About these data: all values are estimated by a machine-learned model of the named method and are neither calculated nor measured. Some random noise has been added.

With exchange and correlation described by estimated DFT-r2SCAN, the segregation energy per atom (most stable interface position minus a position inside the semiconductor) for a substitutional arsenic atom located at the Ge (110)/TaGe2 (CrSi2 type) boundary (remark: an idealized interface) is about -1.00 eV.
The interfacial dopant segregation energy for a single gallium atom replacing Si at the junction of NiGe (MnP type) and Si (001) (remark: an idealized interface), according to estimated DFT-r2SCAN, is -1.1 eV.
For arsenic at a site normally held by Si at the Si (001) face beneath a layer of Pb (remark: an idealized interface), the interfacial segregation energy at the estimated DFT-r2SCAN level of theory is -0.82 eV.
Estimated DFT-r2SCAN predicts the energy of segregation (dopant at the optimal interface site minus dopant in the semiconductor) for a single scandium interstitial at the buried interface of Mo-covered Ge (111) (remark: an idealized interface) to be about -2.8 eV.
The estimated DFT-r2SCAN segregation energy for zinc substituting for Ge at the junction of TiSi2 (C54) and Ge (001) (remark: an idealized interface) is -1.2 eV.
[estimated DFT-r2SCAN] The best-site segregation energy for the CaAl2/Si (111) heterointerface hosting an interstitial sulfur atom (remark: an idealized interface) is -4.5 eV.
Density functional theory with estimated DFT-r2SCAN puts the interfacial segregation energy for the ErS (relaxed from COD 1527342)/Si (111) heterointerface hosting a substitutional gallium atom (remark: an idealized interface) at about -0.2 eV.
The estimated DFT-r2SCAN result for the bulk-to-interface transfer energy (dopant energy at the best interface site minus that in the semiconductor) of the N_Si substitutional defect at the interface of Pd (fcc) on Si (111) (remark: an idealized interface) is -2.2 eV.
For a single phosphorus atom replacing Si at the junction of Ti and SiGe (110) (remark: an idealized interface), the best-site segregation energy at the estimated DFT-r2SCAN level of theory is -1.7 eV.
The short answer is that the estimated DFT-r2SCAN segregation energy (dopant energy at the best interface site minus that inside the semiconductor) for an extra manganese atom between lattice sites sitting between the Ti2Pd3 film and the SiGe (110) surface (remark: an idealized interface) is about -1.3 eV.
The estimated DFT-r2SCAN data give the dopant segregation energy (positive if the dopant prefers the semiconductor interior to every interface site) for an interstitial manganese atom located at the Si (001)/NbGe2 boundary (remark: an idealized interface) as about -1.84 eV.
The estimated DFT-r2SCAN result for the energy of segregation (dopant at the optimal interface site minus dopant in the semiconductor) of a single carbon interstitial at the buried interface of ScPd2Ga (relaxed from COD 1523491)-covered Si (001) (remark: an idealized interface) is about -1.98 eV.
